amorphous Zr0.6N0.4O2.2/GaN insulator-semiconductor interface by ML-r2SCAN with hybrid band edges (remark: a learned potential made the glass; this method failed a lab check) → conduction-edge offset (Zr0.6N0.4O2.2 relative to GaN) 1.4 eV
amorphous Sc2Sr2O5/4H-SiC insulator-semiconductor interface by ML-r2SCAN with hybrid band edges (remark: a learned potential made the glass; this method failed a lab check) → conduction-edge offset (Sc2Sr2O5 relative to 4H-SiC) 0.1 eV
amorphous Ta0.8La0.2O2.3/Si insulator-semiconductor interface by ML-r2SCAN with hybrid band edges (remark: a learned potential made the glass; this method failed a lab check) → conduction-edge offset (Ta0.8La0.2O2.3 relative to Si) 0.9 eV
amorphous Sc0.8Zn0.2O1.4 on GaN by ML-r2SCAN with hybrid band edges (remark: a learned potential made the glass; this method failed a lab check) → conduction-edge offset (Sc0.8Zn0.2O1.4 relative to GaN) 1.5 eV
amorphous Tm0.5Ti0.5O1.5N0.17 on 4H-SiC by ML-r2SCAN with hybrid band edges (remark: a learned potential made the glass; this method failed a lab check; 4f levels left out) → conduction-edge offset (Tm0.5Ti0.5O1.5N0.17 relative to 4H-SiC) -0.4 eV
amorphous Be0.6Ta0.4O1.6/InAlAs2 insulator-semiconductor interface by ML-r2SCAN with hybrid band edges (remark: a learned potential made the glass; this method failed a lab check) → conduction-edge offset (Be0.6Ta0.4O1.6 relative to InAlAs2) 1.5 eV
amorphous CaBeO2 on monolayer MoS2 by ML-r2SCAN with hybrid band edges (remark: a learned potential made the glass; this method failed a lab check) → conduction-edge offset (CaBeO2 relative to MoS2) 3.7 eV
amorphous Sc0.7P0.3O1.5/GaN insulator-semiconductor interface by ML-r2SCAN with hybrid band edges (remark: a learned potential made the glass; this method failed a lab check) → conduction-edge offset (Sc0.7P0.3O1.5 relative to GaN) 2.7 eV